Machine-learning estimates, not calculations

Gd2BiO2 (101) grown on strontium nitride iodide (0001) was studied in ML-r2SCAN+rVV10 (remark: this method failed a lab check: work of separation), where its interfacial work of separation equals 0.85 J/m2.
Within ML-r2SCAN+rVV10, Im-3m Na(110) on Pm-3m CsBr(100) (remark: this method failed a lab check: work of separation) is found to have an interfacial work of separation of 0.2 J/m2.